# Learned estimates of DFT results for possibly hypothetical materials

Calculations on La8ZnSn4PtAu8 (space group P-4m2) with ML-r²SCAN yield an estimated band gap of 0.00 eV.
Calculations on ordered Sn$_{0.5}$Ge$_{0.5}$Se (space group Pmn2$_1$, no. 31) with ML-r2SCAN+rVV10 yield an estimated band gap of 0.80 eV.
With ML-r2SCAN+rVV10, we obtain for CaMnGeBr$_6$ (space group P4$_2$nm, no. 102) an estimated band gap of 2.95 eV.
With ML-r²SCAN, we obtain for Al$_2$In$_2$Fe$_4$Ni$_2$Ir$_3$Pt$_3$ (space group P4mm, no. 99) an estimated band gap of 0.00 eV.